{"formula": "triclinic Li18H4F4N4S4", "sg": "No. 2", "xc": "ML-r2SCAN+rVV10", "density of states effective mass for electrons [m₀]": 1.00}